Formula	Theory	Remark	Effective work function [eV]
PtSr on amorphous HfO2	ML-r2SCAN	a learned potential made the glass; this method failed a lab check	3.4
largely disordered BeMo on amorphous HfO2	ML-r2SCAN	a learned potential made the glass; this method failed a lab check	3.9
crystalline NbC on amorphous HfO2 with 7 O/nm² between them	ML-r2SCAN	a learned potential made the glass; this method failed a lab check	4.2
film of Os3Ru on amorphous Al2O3, with 2 O/nm² at the interface	ML-r2SCAN	a learned potential made the glass; this method failed a lab check	4.9
film of TiGa on amorphous HfSiO4	ML-r2SCAN	a learned potential made the glass; this method failed a lab check	4.2
film of Sn3Pt on amorphous HfO2, with 4.5 O/nm² at the interface	ML-r2SCAN	a learned potential made the glass; this method failed a lab check	4.8
AlY on amorphous SiO2	ML-r2SCAN	a learned potential made the glass; this method failed a lab check	3.3
film of Sc3Mo on amorphous ZrO2	ML-r2SCAN	a learned potential made the glass; this method failed a lab check	3.6
film of LuPb on amorphous HfSiO4	ML-r2SCAN	a learned potential made the glass; this method failed a lab check	3.7
film of crystalline W3MoC4 on amorphous SiO2	ML-r2SCAN	a learned potential made the glass; this method failed a lab check	4.3
film of crystalline ZrN on amorphous SiO2	ML-r2SCAN	a learned potential made the glass; this method failed a lab check	3.1
film of CdNi on amorphous HfO2	ML-r2SCAN	a learned potential made the glass; this method failed a lab check	3.8
crystalline Ru3Tc on amorphous HfO2	ML-r2SCAN	a learned potential made the glass; this method failed a lab check	4.4
film of crystalline CdTi on amorphous ZrO2	ML-r2SCAN	a learned potential made the glass; this method failed a lab check	3.6
CuRe on amorphous Al2O3	ML-r2SCAN	a learned potential made the glass; this method failed a lab check	4.1
film of largely disordered AlBe on amorphous ZrO2	ML-r2SCAN	a learned potential made the glass; this method failed a lab check	3.7
film of Ta3W on amorphous Al2O3, with 7 O/nm² at the interface	ML-r2SCAN	a learned potential made the glass; this method failed a lab check	4.3
film of Rh3W on amorphous ZrO2	ML-r2SCAN	a learned potential made the glass; this method failed a lab check	4.5
film of largely disordered CaIr on amorphous Al2O3	ML-r2SCAN	a learned potential made the glass; this method failed a lab check	3.4
film of Ca3Pt on amorphous HfO2, with 4.5 O/nm² at the interface	ML-r2SCAN	a learned potential made the glass; this method failed a lab check	3.4
film of Ba3Ca on amorphous SiO2	ML-r2SCAN	a learned potential made the glass; this method failed a lab check	2.8
film of Cd3Si on amorphous Al2O3, with 4.5 O/nm² at the interface	ML-r2SCAN	a learned potential made the glass; this method failed a lab check	4.7
film of largely disordered ReTl on amorphous ZrO2	ML-r2SCAN	a learned potential made the glass; this method failed a lab check	4.0
film of Sr3C on amorphous ZrO2	ML-r2SCAN	a learned potential made the glass; this method failed a lab check	3.5
W3Os on amorphous Al2O3	ML-r2SCAN	a learned potential made the glass; this method failed a lab check	4.2
film of MoW on amorphous Al2O3, with 7 O/nm² at the interface	ML-r2SCAN	a learned potential made the glass; this method failed a lab check	4.8
film of CuSi on amorphous Al2O3	ML-r2SCAN	a learned potential made the glass; this method failed a lab check	4.2
AuCa on amorphous Al2O3 with 4.5 O/nm² between them	ML-r2SCAN	a learned potential made the glass; this method failed a lab check	3.8
Ni3Bi on amorphous Al2O3	ML-r2SCAN	a learned potential made the glass; this method failed a lab check	4.2
film of HfOs on amorphous SiO2	ML-r2SCAN	a learned potential made the glass; this method failed a lab check	3.8
CrHf on amorphous HfO2	ML-r2SCAN	a learned potential made the glass; this method failed a lab check	3.5
film of crystalline Hf3TaN4 on amorphous ZrO2	ML-r2SCAN	a learned potential made the glass; this method failed a lab check	4.1